monoclinic Gd₃Y₁₃O₂₄ [C2] | ML-DFT-r2SCAN | polaron mass for electrons: 0.81 mₑ
Os4Ga3Si [P4/mmm] | ML-DFT-r2SCAN | net magnetization: 0.039 T